Rough figures, taken from calculations and perturbed at random.

What does approximate r2SCAN meta-GGA give for the migration barrier in the (0 0 1) plane of In_i diffusion in wurtzite GaN (q=+1) (remark: In r2SCAN a form with the displaced host atom further from the guest, or the host further rearranged, lies up to 0.2 eV below the lowest compact form)? about 1.8 eV.
Next is La_i diffusion in zinc blende GaAs (q=+3), where approximate r2SCAN meta-GGA puts the 3D migration energy barrier Em at 1.20 eV.
Note on P_i diffusion in fluorite-type CaF2 (q=+5) (remark: 7 of the search's elastic bands or relaxations gave no result, which could hide a lower path; In r2SCAN a form with the displaced host atom further from the guest, or the host further rearranged, lies up to 0.1 eV below the lowest compact form; In r2SCAN the search met a form with two or more host atoms on other elements' sites, 2.6 eV under the path's top): 3D migration energy barrier Em with approximate HSE06 hybrid DFT is about 2.78 eV.
The table lists the approximate r2SCAN meta-GGA 3D migration energy barrier Em for Ta_i diffusion in bixbyite Sc2O3 (q=+2, unpaired electrons: 3) (remark: If the spin changes on the way, to 1 unpaired electrons, the barrier in r2SCAN could be as low as 2.02 eV; If the spin changes on the way, to 1 unpaired electrons, the barrier in HSE06 could be as low as 2.12 eV) as 2.1 eV.
As for Mn_i diffusion in β-Si3N4 (q=+2, unpaired electrons: 5), the Em along [0 0 1] with approximate r2SCAN meta-GGA comes out at about 0.41 eV.
We report the approximate r2SCAN meta-GGA Em along [0 0 1] for Na_i diffusion in orthorhombic Si2N2O (q=+1) as about 0.48 eV.
Method: approximate r2SCAN meta-GGA; property: Em along [0 1 0]; structure: B_i diffusion in ordered crystalline InGaZnO4 (q=+3); value: about 0.83 eV.
Estimated migration barrier in the (0 0 1) plane for As_i diffusion in bulk 2H-WSe2 (q=+1, unpaired electrons: 2) (remark: r2SCAN's barrier changed by -0.17 eV from the smaller supercell to the larger, so it may not be converged in the cell's size) (approximate HSE06 hybrid DFT): about 0.69 eV.
For the migration barrier in the (0 0 1) plane for Ru_i diffusion in wurtzite AlN (q=+2), the approximate HSE06 hybrid DFT value is about 3.4 eV.
The approximate HSE06 hybrid DFT prediction for the 3D migration energy barrier Em of Zr_i diffusion in rhombohedral LaAlO3 (q=+2, unpaired electrons: 2) (remark: In HSE06 the form with 0 unpaired electrons is 0.20 eV lower, and its own barrier is 2.22 eV) is about 1.50 eV.
Property: migration barrier in the (0 0 1) plane; system: Ag migration by the interstitial mechanism in WS2 (P63/mmc, bulk 2H, charge +1); approximate HSE06 hybrid DFT value: 0.66 eV.
With approximate r2SCAN meta-GGA, the 3D migration energy barrier Em for F migration by the interstitial mechanism in NiSi2 (Fm-3m, fluorite-type) is about 1.0 eV.
